Surrogate-model predictions

Ti2GaN (10-10) [P63/mmc] deposited on LaCu2 (10-11) [P6/mmm] / surrogate r2SCAN+rVV10 / work of separation per unit area 1.54 J m-2
NbB (010) [Cmcm] deposited on YMg (100) [Pm-3m] / surrogate r2SCAN+rVV10 / work of separation per unit area 2.79 J m-2
Gd3NbO7 (010) [Cmcm] deposited on SrTe (100) [Fm-3m] / surrogate r2SCAN+rVV10 / work of separation per unit area 0.53 J m-2
Pm-3m VRh3(110) on Fd-3m LaRu2(110) / surrogate r2SCAN+rVV10 / work of separation per unit area 4.75 J m-2
NbIr3 (100) [Pm-3m] deposited on Pt (111) [Fm-3m] / surrogate r2SCAN+rVV10 / work of separation per unit area 5.75 J m-2
Ga(010) on YAlO3(010) (orthorhombic perovskite structure) / surrogate r2SCAN+rVV10 (remark: this method failed a lab check: a work of adhesion's change between two substrates) / interface separation energy 1.84 J m-2
I4122 CdAs2(110) on R-3 ZnPtF6(01-12) / surrogate r2SCAN+rVV10 / work of separation per unit area 0.94 J m-2
Pm-3m TaIr3(100) on P4/nmm PaAs2(001) / surrogate r2SCAN+rVV10 / work of separation per unit area 4.27 J m-2
CuPd (110) bonded to MoN (10−11) (δ-MoN type) / surrogate r2SCAN+rVV10 (remark: this method has passed no lab check, and failed one on pairs that react) / interface separation energy 3.17 J m-2
Zr2InN (0001) [P63/mmc] deposited on YTaO4 (001) [P2/c] / surrogate r2SCAN+rVV10 (remark: this method failed a lab check: work of separation) / work of separation per unit area 2.23 J m-2
Fe2B (001) [I4/mcm] deposited on TiC (100) [Fm-3m] / surrogate r2SCAN+rVV10 / work of separation per unit area 4.17 J m-2
PrCd (110) [Pm-3m] deposited on YSi (010) [Cmcm] / surrogate r2SCAN+rVV10 / work of separation per unit area 1.55 J m-2
Ni (111) bonded to NiSi (111) (MnP type) / surrogate r2SCAN+rVV10 (remark: this method has passed no lab check, and failed one on pairs that react) / interface separation energy 4.09 J m-2
GeSe (100) [Pnma] deposited on HgF2 (111) [Fm-3m] / surrogate r2SCAN+rVV10 / work of separation per unit area 0.6 J m-2
GaF3 (01-12) [R-3c] deposited on KH (100) [Fm-3m] / surrogate r2SCAN+rVV10 / work of separation per unit area 0.52 J m-2
Fd-3m La2Zr2O7(110) on Pm-3m RbCaF3(110) / surrogate r2SCAN+rVV10 / work of separation per unit area 0.83 J m-2
R-3m Sr2NBr(10-14) on P63/mmc BN(0001) / surrogate r2SCAN+rVV10 / work of separation per unit area 0.33 J m-2
Pnma Pt2Ge3(001) on P6/mmm ScB2(11-20) / surrogate r2SCAN+rVV10 / work of separation per unit area 3.64 J m-2
Co (111) [Fm-3m] deposited on NiGe (011) [Pnma] / surrogate r2SCAN+rVV10 / work of separation per unit area 2.89 J m-2
WC (10-10) [P-6m2] deposited on W (110) [Pm-3n] / surrogate r2SCAN+rVV10 / work of separation per unit area 5.63 J m-2
P63/mmc Ru2B3(10-11) on Pm-3m ZrRu(110) / surrogate r2SCAN+rVV10 / work of separation per unit area 5.08 J m-2
IrO2 (100) [P42/mnm] deposited on TmNiSb (110) [F-43m] / surrogate r2SCAN+rVV10 (remark: this method failed a lab check: work of separation) / work of separation per unit area 3.45 J m-2
Pm-3m PrCd(100) on P21/c Pt5Se4(001) / surrogate r2SCAN+rVV10 / work of separation per unit area 2.97 J m-2
W2C (101) [Pbcn] deposited on Ba2ZrO4 (110) [I4/mmm] / surrogate r2SCAN+rVV10 (remark: this method failed a lab check: work of separation) / work of separation per unit area 2.18 J m-2
FeCo (110) [Pm-3m] deposited on YGe3 (010) [Cmcm] / surrogate r2SCAN+rVV10 / work of separation per unit area 3.89 J m-2
LaH2 (110) [Fm-3m] deposited on TiNiSn (110) [F-43m] / surrogate r2SCAN+rVV10 (remark: this method failed a lab check: work of separation) / work of separation per unit area 2.43 J m-2
MoO2 (10-1) [P21/c] deposited on Sc2C (10-10) [P-3m1] / surrogate r2SCAN+rVV10 / work of separation per unit area 2.51 J m-2
Pm-3n V3Ge(111) on Pm-3n V3Sb(111) / surrogate r2SCAN+rVV10 / work of separation per unit area 5.14 J m-2
Co2B (101) [I4/mcm] deposited on Mg2Sn (110) [Fm-3m] / surrogate r2SCAN+rVV10 (remark: this method failed a lab check: work of separation) / work of separation per unit area 2.47 J m-2
AgMg (110) bonded to K-terminated KMgF3 (001) (cubic perovskite type) / surrogate r2SCAN+rVV10 (remark: this method failed a lab check: a work of adhesion's change between two substrates) / interface separation energy 0.32 J m-2
P213 PtAl(100) on P63mc CdS(11-20) / surrogate r2SCAN+rVV10 (remark: this method failed a lab check: work of separation) / work of separation per unit area 1.37 J m-2
Pm-3m YPd3(100) on F-43m GaAs(110) / surrogate r2SCAN+rVV10 (remark: this method failed a lab check: work of separation) / work of separation per unit area 2.23 J m-2